Crystal; Symmetry; Case; Theory; Result
CoPd2Te5; P2/m; -; ML-r2SCAN+rVV10; maximum local moment m_max 1.03 μB
GeInLiTe4; I-4; -; ML-HSE06 hybrid DFT; reflectance R (hν < Eg) 0.224
IrReTaW; F-43m; -; ML-r2SCAN meta-GGA; atomisation energy per atom 7.87 eV/atom
Ba2Lu2O5; Pna21; -; ML-r2SCAN and HSE06; max. energy harvesting FoM 1.29 GPa
YIrH6; C222; -; ML-r2SCAN meta-GGA; F_vib including zero-point energy at 600 K 99 meV atom⁻¹
Na2Ca3Pd6Au4O18; C2/m; -; ML-r2SCAN meta-GGA; average LO phonon energy 44.0 meV
Ti2AlIn3Pd16; R-3m; -; ML-r2SCAN meta-GGA; daylight transmission at 10 nm thickness 14.2 %
AgSnY2; P4/mmm; -; ML-r2SCAN meta-GGA; daylight transmission at 10 nm thickness 29.4 %
KBaP3Ir6; P-62m; -; ML-r2SCAN meta-GGA; ε2^inter(0.75 eV) 28.3
Al2Bi2K2O7; P-3m1; temperature: 300 K; ML-r2SCAN meta-GGA; κ_lat 1.78 W/(m·K)
ORhTl3; Cmcm; -; ML-r2SCAN meta-GGA; atomisation energy per atom 3.24 eV/atom
AgBa3Ge3In4Pd4; P-6m2; -; ML-r2SCAN meta-GGA; reflectivity at the dip 36.6 %
Y4SbAs2P; P2/m; -; ML-r2SCAN meta-GGA; ε2^inter(1 eV) 7.2
Cl6Fe2Rb; Pnma; temperature: 300 K; ML-r2SCAN+U; c-axis lattice thermal conductivity 0.40 W/(m·K)
RbAuF4; I4/mcm; at 300 K; ML-r2SCAN meta-GGA; thermal diffusivity of the lattice 0.44 mm²/s
Ti4FeAs; C2/c; -; ML-r2SCAN meta-GGA; Debye temperature (ΘD) 376 K